According to ML-RPBE, the CaY11Mg9Al3Ag7 (10-10) surface in P-62m has an energy of adsorption of CH3 (GGA-RPBE) of 0.07 eV. According to an ML model of the study of adsorption in HSE06 (starting from r2SCAN+rVV10's structures), the (100) surface of MgZn2Se3 in Imm2 has an energy of oxygen adsorption with the Heyd–Scuseria–Ernzerhof (HSE06) functional of 1.88 eV. At the ML-r²SCAN level, the (100) surface of Ti2W8Mn5 in P42/mnm shows a r2SCAN-calculated oxygen adsorption energy ΔE_O of -2.63 eV. According to ML-RPBE, the (110) surface of Y6IrAg5 in Cmmm has a RPBE ΔE_ads(*H) of -0.63 eV. At the ML model of the study of adsorption in HSE06 (starting from r2SCAN+rVV10's structures) level, the MgAl2HfN4 (010) surface in Pmn21 shows an energy of hydrogen adsorption with the Heyd–Scuseria–Ernzerhof (HSE06) functional of -0.04 eV. At the ML-RPBE level, the Ti6InGe (211) surface in Pm-3 shows a RPBE ΔE_ads(*H) of -1.02 eV. At the ML-RPBE level, the (201) surface of Y2Cu2O in P4/mbm shows a RPBE ΔE_ads(*H) of -0.65 eV. According to an ML model of the study of adsorption in HSE06 (starting from r2SCAN's structures), the ZnAu3 (130) surface in Cmcm has an energy of hydrogen adsorption with the Heyd–Scuseria–Ernzerhof (HSE06) functional of 0.15 eV. At the ML model of the study of adsorption in HSE06 (starting from r2SCAN+rVV10's structures) level, the Ce2Mg3MnBeTe4Se4 (100) surface in P1 shows an energy of oxygen adsorption with the Heyd–Scuseria–Ernzerhof (HSE06) functional of -0.51 eV. According to an ML model of the study of adsorption in HSE06+D4 (starting from r2SCAN's structures), the NaPbZrVO6 (01-12) surface in R3m has a hydrogen adsorption energy E_ads at the HSE06-D4 level of -0.80 eV. At the ML model of the study of adsorption in HSE06 (starting from r2SCAN's structures) level, the Ti4TaC5 (10-110) surface in R-3m shows an energy of hydrogen adsorption with the Heyd–Scuseria–Ernzerhof (HSE06) functional of -0.44 eV. At the ML-r²SCAN level, the CaSc2Ga3 (113) surface in P4/mmm shows a r2SCAN-calculated hydrogen adsorption energy ΔE_H of -0.82 eV. At the ML-RPBE level, the La2PtGa (031) surface in Amm2 shows an energy of adsorption of CO (GGA-RPBE) of -1.40 eV. According to ML-r²SCAN, the K2Cd2TeO2F6 (110) surface in C2/m has a r2SCAN-calculated nitrogen adsorption energy ΔE_N of 2.70 eV. At the ML-r²SCAN level, the O4Ru3WSi16 (011) surface in P222 shows a r2SCAN-calculated sulfur adsorption energy ΔE_S of -1.55 eV. According to ML-r²SCAN, the La3MgAg2 (211) surface in P4/mmm has a *CH3 adsorption energy ΔE from r2SCAN of 0.03 eV.